## Cu2ScGaO4 (P-3m1), Ag on Sc's site
ML-DD-RSH-CAM results
remark: further charges may be stable
(0/+1) defect level above the top of the valence band: 0.34 eV